ML estimates:

Task: estimate the ML-r²SCAN+rVV10 result for Al–Co–N glass (75 at.% Al, 19 at.% Co and 6 at.% N, ρ = 2.355 g/cm³) (remark: a learned potential made the glass).
Answer: Young's modulus 138 GPa

Q: What does ML-r²SCAN give for CaAgF5 [P-1] (remark: without LO-TO splitting)?
A: The top zone-centre optical mode is 583 cm-1.

Task: estimate the ML-r²SCAN result for tetragonal MgZr3N4 (110) [I4/mmm, no. 139].
Answer: surface energy 1.55 J/m^2

Q: What does ML-r²SCAN give for amorphous SiO2/HfO2 with a mixed-oxide dipole layer (75% Zr, 25% Ti) (remark: a learned potential made the glass; this method failed a lab check; the HfO2 is largely crystalline)?
A: The Vth shift is -0.063 V.

Task: estimate the ML-r²SCAN result for hexagonal La3Sc9Al24In8Pd14 [P-6, no. 174].
Answer: ħω_p 2.38 eV

Q: What does ML-r²SCAN with HSE06's shift give for amorphous Fe63Bi37 oxide (remark: a learned potential made the glass; this method failed a lab check)?
A: The estimated Tauc gap is 3.46 eV.

Q: What does ML-r²SCAN with HSE06's shift give for Si-Zr-Al-Y-O-N glass (cation ratio Si:Zr:Al:Y = 67:19:8:6, N/(N+O) = 0.22) (remark: a learned potential made the glass; this method failed a lab check)?
A: The estimated Tauc gap is 4.39 eV.

Task: estimate the ML-HSE06 result for monoclinic Mn3Ir3Pd5S14 [P2/m, no. 10].
Answer: estimated band gap 0.26 eV